Machine-learning estimates, not calculations

compound & system & method & remark & ε(0/-1) above the valence band maximum [eV] \\
\hline
bulk 2H-WS2 & complex of Y on the W sublattice and a single H interstitial at nearest-neighbour separation & estimated HSE06 & shallow levels aren't counted & 0.28 \\